Estimates, from a fitted model

# ML-estimated energy gap [electron-volts]; ML-estimated atomic volume [Å³]
Li₂Sn₂HgSe₅S = 1.77 25.7
SnGe₂.₃Si₀.₇Te₄ = 0.59 28.6
Li₂CdGeSe₀.₁₂S₃.₈₈ = 3.11 21.3
Rb1.85Cs0.15ZrCl4Br2 = 3.78 31.3
Bi₁₂.₃₅Sb₀.₆₅S₁₇Br₃ (P6₃, hexagonal) = 1.19 25.7
La3O7P = 5.61 14.81
LuLa0.03Y2.97O6 = 5.56 14.77
BaMgSnO4 = 4.01 14.19
Cs₃Sb₀.₃₂Bi₁.₆₈Cl₉ = 2.98 33.4
Rb₂PtI₃Br₃ = 1.39 35.4
Te₀.₉O₀.₁Cl₄ = 2.85 30.1
Eu₆Ge₃K₄O₁₇ = 3.20 14.73
Lu₀.₉₇Co₀.₀₃F₃ = 6.39 12.33
ZnSiSb₂ = 1.18 27.0
In₀.₀₈Ga₀.₉₂N = 2.97 11.80
Ba₀.₉₇Sr₀.₀₃Br₂O₇H₂ = 5.22 14.49
Hf(TeO₄)₂ = 3.43 12.03
cubic potassium hexabromopalladate(IV) = 1.58 30.0
Zn0.15Cd0.85Al2Se4 = 3.06 25.1
CdAg₂SnS₄ = 1.82 24.2
Mg₀.₅Mn₀.₅GeN₂ = 2.80 11.94
LiPS₂ = 2.25 18.93
DyBi₂HO₄ = 2.32 15.02
Si₄IrP₄ = 1.84 16.77
ZnTaNO₂ = 2.77 11.10
Er4Ge3S6O6 = 3.25 17.61
Li₄ZrMn₂O₆ = 3.57 10.12
SiBi₀.₉₆Sb₀.₀₄Te₃ (R3̄, rhombohedral) = 0.28 32.5
Y₁.₉₆Ga₀.₀₄O₃ = 5.85 14.76
Ag₂Ga₂TeSe₂.₉₄O₀.₀₆ = 1.57 25.4
CdBiSeBr₂ = 1.69 29.2
Co₂InSbSe₅ = 0.87 22.2